Estimated by a model fitted to DFT

{"formula": "I4/m Ta4N5(001) on Fm-3m ScN(100)", "xc": "ML-r2SCAN+rVV10", "remark": "this method failed a lab check: work of separation", "W_sep [J m-2]": 2.15}
{"formula": "cubic SrMg (100) with a tetragonal Y2BiO2 (001) overlayer", "xc": "ML-r2SCAN+rVV10", "W_sep [J m-2]": 1.93}
{"formula": "orthorhombic SrCaGe (100) with a tetragonal YPO4 (110) overlayer", "xc": "ML-r2SCAN+rVV10", "W_sep [J m-2]": 0.66}
{"formula": "cubic YbHg (100) with a Pu2C3-type Y2C3 (100) overlayer", "xc": "ML-r2SCAN+rVV10", "W_sep [J m-2]": 2.2}
{"formula": "cubic Li2Te (110) with a zinc-blende BeTe (110) overlayer", "xc": "ML-r2SCAN+rVV10", "W_sep [J m-2]": 0.2}
{"formula": "cubic AuZn (100) with a cubic La (100) overlayer", "xc": "ML-r2SCAN+rVV10", "W_sep [J m-2]": 3.02}
{"formula": "δ-Ni2Si (001) with a hcp Os (0001) overlayer", "xc": "ML-r2SCAN+rVV10", "W_sep [J m-2]": 4.91}
{"formula": "β′-TaRu (110) with a cubic Ti2C (100) overlayer", "xc": "ML-r2SCAN+rVV10", "W_sep [J m-2]": 3.99}
{"formula": "hexagonal LiPd (0001) with a hexagonal CuS (0001) overlayer", "xc": "ML-r2SCAN+rVV10", "W_sep [J m-2]": 2.75}
{"formula": "P6/mmm MgB2(10-11) on Fm-3m SnTe(110)", "xc": "ML-r2SCAN+rVV10", "remark": "this method failed a lab check: work of separation", "W_sep [J m-2]": 1.23}
{"formula": "hexagonal CrSb (10-10) with a cubic NiMnSb (111) overlayer", "xc": "ML-r2SCAN+rVV10", "W_sep [J m-2]": 2.19}
{"formula": "rhombohedral AgInO2 (01-12) with a tetragonal YSi2 (103) overlayer", "xc": "ML-r2SCAN+rVV10", "remark": "this method failed a lab check: work of separation", "W_sep [J m-2]": 1.41}
{"formula": "rock-salt LiF (100) with a PbFCl-type NdOCl (001) overlayer", "xc": "ML-r2SCAN+rVV10", "W_sep [J m-2]": 0.24}
{"formula": "tetragonal Ba3TiS5 (001) with a delafossite CuCrO2 (1-102) overlayer", "xc": "ML-r2SCAN+rVV10", "W_sep [J m-2]": 1.04}
{"formula": "α-W (100) with a B2 TiTc (110) overlayer", "xc": "ML-r2SCAN+rVV10", "W_sep [J m-2]": 5.63}
{"formula": "Pm-3m YbIn(111) on P-31c Ti3O(0001)", "xc": "ML-r2SCAN+rVV10", "W_sep [J m-2]": 2.86}
{"formula": "orthorhombic Sr2Nb2O7 (010) with a rhombohedral KDyS2 (10-14) overlayer", "xc": "ML-r2SCAN+rVV10", "W_sep [J m-2]": 0.82}
{"formula": "tetragonal Mn2Au (103) with an α-Ta (110) overlayer", "xc": "ML-r2SCAN+rVV10", "W_sep [J m-2]": 3.92}
{"formula": "tetragonal CoGa3 (100) with an orthorhombic ScGe (010) overlayer", "xc": "ML-r2SCAN+rVV10", "W_sep [J m-2]": 2}
{"formula": "TaN (11-20) [P-6m2] with an orthorhombic HfTe5 (021) overlayer", "xc": "ML-r2SCAN+rVV10", "W_sep [J m-2]": 1.8}
{"formula": "cubic CuCl (110) with a hexagonal Hf5Si3 (10-10) overlayer", "xc": "ML-r2SCAN+rVV10", "remark": "this method failed a lab check: work of separation", "W_sep [J m-2]": 2.55}
{"formula": "cubic SrF2 (111) with a tetragonal CoPt (101) overlayer", "xc": "ML-r2SCAN+rVV10", "remark": "this method failed a lab check: work of separation", "W_sep [J m-2]": 0.48}
{"formula": "cubic GaAs (110) with a tetragonal CoSn2 (100) overlayer", "xc": "ML-r2SCAN+rVV10", "remark": "this method failed a lab check: work of separation", "W_sep [J m-2]": 0.82}
{"formula": "orthorhombic BaI2 (101) with an orthorhombic ZrSi (001) overlayer", "xc": "ML-r2SCAN+rVV10", "remark": "this method failed a lab check: work of separation", "W_sep [J m-2]": 0.64}
{"formula": "monoclinic Ag2SiS3 (10-1) with an ε-GaSe (0001) overlayer", "xc": "ML-r2SCAN+rVV10", "W_sep [J m-2]": 0.24}
{"formula": "cubic SiGe (110) with a trigonal Ta2C (0001) overlayer", "xc": "ML-r2SCAN+rVV10", "remark": "this method failed a lab check: work of separation", "W_sep [J m-2]": 4.02}
{"formula": "B2 VTc (100) with a tetragonal Ta2Se (001) overlayer", "xc": "ML-r2SCAN+rVV10", "W_sep [J m-2]": 2.04}
{"formula": "ε-Cu15Si4 (100) with a fcc Pb (100) overlayer", "xc": "ML-r2SCAN+rVV10", "W_sep [J m-2]": 1.7}
{"formula": "rhombohedral La4Ti3O12 (10-14) with a cubic GaAs (100) overlayer", "xc": "ML-r2SCAN+rVV10", "W_sep [J m-2]": 1.21}
{"formula": "Cu (001) coating on N-terminated TaN (11−21) (ε-TaN structure)", "xc": "ML-r2SCAN+rVV10", "remark": "this method has passed no lab check, and failed one on pairs that react", "W_sep [J m-2]": 2.46}
{"formula": "cubic SrF2 (110) with a cubic K2PtCl6 (110) overlayer", "xc": "ML-r2SCAN+rVV10", "W_sep [J m-2]": 0.19}
{"formula": "Al (001) coating on AlN (11−20) (wurtzite structure)", "xc": "ML-r2SCAN+rVV10", "remark": "this method failed its lab check", "W_sep [J m-2]": 1.98}